Surrogate-model predictions

Calculations on Cu(110)/Ir$_{4}$Si$_{5}$(001) with ML-r2SCAN+rVV10 yield a separation work of 3.42 J m-2.